| formula | space group | theory | remark | predicted energy gap [eV] |
|---|---|---|---|---|
| WO3N2H4 | P1 | ML-HSE06 | - | 4.09 |
| Sc8SbAs3S6 | No. 187 | ML-HSE06 | - | 0.00 |
| Na3Al2As3 | No. 63 | ML-G0W0 with spin-orbit coupling | - | 2.25 |
| Mg6ScGa(BO3)6 | No. 148 | ML-GW (G₀W₀@r2SCAN) | - | 8.66 |
| KTaAs2 | No. 115 | ML-HSE06 | - | 0.20 |
| Ga2Ge2O7 | No. 10 | ML-DD-r2SCANH with spin-orbit coupling | - | 5.84 |
| Zr2SnO6 | No. 136 | ML-HSE06 | - | 4.58 |
| In4BAs5 | I-4 | ML-HSEsol | - | 0.64 |
| PrBe6AlCl3F15 | P-1 | ML-HSE06 | 4f levels left out | 6.39 |
| Ca3Ni3PdO8 | No. 166 | ML-HSE06 | - | 3.11 |
| Mg2CdZn2Se5 | Cmc21 | ML-HSE06 | - | 2.66 |
| In2Pb25S51 | No. 143 | ML-HSE06+D3 | - | 0.81 |
| BiCo2O6 | No. 162 | ML-HSE06 | - | 0.00 |
| FeCr2RuO8 | No. 65 | ML-HSE06 | - | 0.07 |
| HZnAlWN4 | No. 7 | ML-HSE06 | - | 3.76 |
| CdBe3Te4 | No. 10 | ML-HSE06 | - | 2.17 |